Ag (111)/spinel-structured MgAl2O4 (001) by ML-r2SCAN+rVV10 (remark: this method failed a lab check) => work of separation 0.6 J/m²
CuZn (110)/wurtzite-structured BeO (11−20) by ML-r2SCAN+rVV10 (remark: this method failed a lab check) => work of separation 0.5 J/m²
NiAl (110)/β-NaFeO2-structured LiGaO2 (010) by ML-r2SCAN+rVV10 (remark: this method failed a lab check) => work of separation 1.4 J/m²
Bi (0001)/δ-MoN-structured MoN (10−11) by ML-r2SCAN+rVV10 (remark: this method failed a lab check) => work of separation 1.3 J/m²
Ir(001) on WO2(111) (tugarinovite structure) by ML-r2SCAN+rVV10 (remark: this method failed a lab check) => work of separation 2.7 J/m²
CuZn (110)/SiC (11−20) (4H type) by ML-r2SCAN+rVV10 (remark: this method failed a lab check) => work of separation 2.3 J/m²
Sr (111)/orthorhombic perovskite-structured LaInO3 (001) by ML-r2SCAN+rVV10 (remark: this method failed a lab check) => work of separation 1.9 J/m²
Ga(010) on Si3N4(10−10) (α-silicon nitride structure) by ML-r2SCAN+rVV10 (remark: this method failed a lab check) => work of separation 2.0 J/m²
Cu (111)/anti-anatase-structured Mo2N (001) by ML-r2SCAN+rVV10 (remark: this method failed a lab check) => work of separation 3.0 J/m²
Al3Sc (111)/orthorhombic perovskite-structured CaTiO3 (100) by ML-r2SCAN+rVV10 (remark: this method failed a lab check) => work of separation 1.3 J/m²
K (110)/ζ-Fe2N-structured Mo2C (111) by ML-r2SCAN+rVV10 (remark: this method failed a lab check) => work of separation 1.2 J/m²
Zr(0001) on LiTaO3(10−10) (lithium niobate structure) by ML-r2SCAN+rVV10 (remark: this method failed a lab check) => work of separation 2.3 J/m²
Sr (111)/Sr-terminated orthorhombic perovskite-structured SrHfO3 (101) by ML-r2SCAN+rVV10 (remark: this method failed a lab check) => work of separation 0.9 J/m²
CuZn (110)/rutile-structured ZnF2 (110) by ML-r2SCAN+rVV10 (remark: this method failed a lab check) => work of separation 0.6 J/m²
Ta (110)/Al-terminated 211 MAX-structured Nb2AlC (0001) by ML-r2SCAN+rVV10 (remark: this method failed a lab check) => work of separation 4.3 J/m²
Re (0001)/CuAl2-structured Ta2B (101) by ML-r2SCAN+rVV10 (remark: this method failed a lab check) => work of separation 5.2 J/m²